# Estimates from a network trained on simulations (not calculations)

With ML-r2SCAN, we obtain for Ca2Y4P3O2 (No. 44) an interband ε2 (3 eV) of 4.72.
With ML-r2SCAN, we obtain for Ta2V4N3 (P21/c) an interband ε2 (3 eV) of 17.8.
With ML-r2SCAN, we obtain for Mg2MnFeB7C (No. 11) an interband ε2 (1 eV) of 20.3.
With ML-r2SCAN+rVV10, we obtain for the BiVO4(010) [C2/c]/InP(110) [F-43m] interface an interface dipole of 0.21 eV.
With ML-r2SCAN, we obtain for a (010)-oriented Ir4ZnSi3 surface (No. 47) a tensile surface stress averaged over directions of 3.02 N/m.
With ML-r2SCAN, we obtain for HoPd2Si2 (No. 139) a lowest plasmon of 16.2 eV.
With ML-r2SCAN, we obtain for Cr4Si3 (No. 33) a density of 5.38 g/cm³.
Calculations on Ra6Te3SeO2 (No. 11) with ML-r2SCAN+rVV10 yield a vibrational free energy (298 K) of -68 meV/atom.